# Neural-network predictions for real and hypothetical materials (not simulated directly)

With ML-HSE06 hybrid DFT, we obtain for the N(O) defect in Sn3Sc6TeO18 (P21/m, no. 11) (remark: further charges may be stable) an E(0/−) - E_VBM of 2.1 eV.

With ML-HSE06 hybrid DFT, we obtain for the V(Tl) defect in CdZnTlAlF8 (Pm-3m, no. 221) (remark: further charges may be stable) an E(0/−) - E_VBM of 1.0 eV.

Calculations on the In(Sn) defect in SnGeS3 (P21/c, no. 14) with ML-r2SCAN+rVV10 with HSE06 band edges (remark: further charges may be stable) yield an E(0/−) - E_VBM of 0.8 eV.

With ML-HSE06 hybrid DFT, we obtain for the Ga(Si) defect in K6Si2O7 (P21/c, no. 14) (remark: further charges may be stable) an E(0/−) - E_VBM of 1.6 eV.

With ML-HSE06 hybrid DFT, we obtain for N on Se's site in Ag2InGaSe4 (P-1) (remark: further charges may be stable) an E(0/−) - E_VBM of 0.2 eV.

Calculations on B on Si's site in SiO2 (C2221) with ML-r2SCAN with HSE06 band edges (remark: further charges may be stable) yield an E(0/−) - E_VBM of 2.9 eV.

Calculations on the Ge(Se) defect in Ge5OSe4 (Pnma, no. 62) with ML-DD-RSH-CAM (remark: further charges may be stable) yield an E(0/−) - E_VBM of 0.7 eV.

Calculations on the Mg(W) defect in WMgO4 (I41/a, no. 88) with ML-r2SCAN with HSE06 band edges (remark: further charges may be stable) yield an E(0/−) - E_VBM of 1.9 eV.

Calculations on the Sn(Se) defect in GeSe (Pnma, no. 62) with ML-r2SCAN+rVV10 with HSE06 band edges (remark: further charges may be stable) yield an E(0/−) - E_VBM of 0.6 eV.

Calculations on the N(i) defect in CoCa6N5 (P63/mcm, no. 193) with ML-r2SCAN with HSE06 band edges (remark: further charges may be stable) yield an E(0/−) - E_VBM of 1.5 eV.

Calculations on the V(F) defect in AlCuF5 (Immm, no. 71) with ML-DD-RSH-CAM (remark: further charges may be stable) yield an E(0/−) - E_VBM of 8.1 eV.

With ML-r2SCAN with HSE06 band edges, we obtain for the Pb(Bi) defect in V7Ta8BiO40 (Cm, no. 8) (remark: further charges may be stable) an E(0/−) - E_VBM of 1.1 eV.

With ML-HSE06 hybrid DFT, we obtain for Ta on Zr's site in CuInZrSe3 (Cmcm) (remark: further charges may be stable) an E(0/−) - E_VBM of 0.8 eV.

Calculations on Cl on S's site in AlPS4 (P-42c) with ML-HSE06 hybrid DFT (remark: further charges may be stable) yield an E(0/−) - E_VBM of 2.0 eV.

With ML-HSE06 hybrid DFT, we obtain for the W(Ta) defect in TaAgO3 (R-3c, no. 167) (remark: further charges may be stable) an E(0/−) - E_VBM of 3.1 eV.

Calculations on the N(i) defect in Bi3GaN4 (Cm, no. 8) with ML-HSE06 hybrid DFT (remark: further charges may be stable) yield an E(0/−) - E_VBM of 0.8 eV.

With ML-HSE06 hybrid DFT, we obtain for the Nd(Mg) defect in Mg2PN3 (Cmc21, no. 36) (remark: further charges may be stable; 4f levels left out) an E(0/−) - E_VBM of 4.3 eV.

With ML-DD-RSH-CAM, we obtain for Li on Zn's site in Mg2ZnO3 (Cmc21) (remark: further charges may be stable) an E(0/−) - E_VBM of 2.6 eV.

Calculations on the Sc(La) defect in SnCuLa3Se7 (P63, no. 173) with ML-r2SCAN+rVV10 with HSE06 band edges (remark: further charges may be stable) yield an E(0/−) - E_VBM of 2.1 eV.

Calculations on the N(O) defect in ordered BaZr0.5Ti0.5O3 (Fm-3m, no. 225) with ML-r2SCAN with HSE06 band edges (remark: further charges may be stable) yield an E(0/−) - E_VBM of 1.6 eV.

Calculations on Te on O's site in Ca3HfO5 (P21/c) with ML-r2SCAN with HSE06 band edges (remark: further charges may be stable) yield an E(0/−) - E_VBM of 4.7 eV.

Calculations on the Cd(i) defect in BeCdTe2 (Pna21, no. 33) with ML-r2SCAN with HSE06 band edges (remark: further charges may be stable) yield an E(0/−) - E_VBM of 2.1 eV.

Calculations on the N(Se) defect in AlCu2BSe4 (I-4, no. 82) with ML-r2SCAN with HSE06 band edges (remark: further charges may be stable) yield an E(0/−) - E_VBM of 0.2 eV.

With ML-r2SCAN with HSE06 band edges, we obtain for the V(Li) defect in CdLiO2 (P63/mmc, no. 194) (remark: further charges may be stable) an E(0/−) - E_VBM of 0.5 eV.

With ML-HSE06 hybrid DFT, we obtain for the Dy(Ac) defect in VAcO3 (I4/mcm, no. 140) (remark: further charges may be stable; 4f levels left out) an E(0/−) - E_VBM of 2.7 eV.

Calculations on the V(Cu) defect in ordered CuSn0.5Si0.5SeS (Fmm2, no. 42) with ML-HSE06 hybrid DFT (remark: further charges may be stable) yield an E(0/−) - E_VBM of 0.0 eV.

Calculations on Li on Mg's site in CuMg2AlSe4 (I-42m) with ML-HSE06 hybrid DFT (remark: further charges may be stable) yield an E(0/−) - E_VBM of 0.4 eV.

Calculations on the Li(Cd) defect in InCd2AgS4 (I-42m, no. 121) with ML-HSE06 hybrid DFT (remark: further charges may be stable) yield an E(0/−) - E_VBM of 0.1 eV.

With ML-r2SCAN with HSE06 band edges, we obtain for the Mg(Lu) defect in Ga5Lu3O12 garnet (remark: further charges may be stable) an E(0/−) - E_VBM of 1.3 eV.

With ML-r2SCAN with HSE06 band edges, we obtain for the Sr(Rb) defect in MgRb2Br4 (Cmmm, no. 65) (remark: further charges may be stable) an E(0/−) - E_VBM of 5.1 eV.

With ML-HSE06 hybrid DFT, we obtain for the N(O) defect in TaNaO3 (R-3c, no. 167) (remark: further charges may be stable) an E(0/−) - E_VBM of 1.8 eV.

Calculations on Tl vacancy in TlAc2PaS6 (R3) with ML-r2SCAN with HSE06 band edges (remark: further charges may be stable) yield an E(0/−) - E_VBM of 0.4 eV.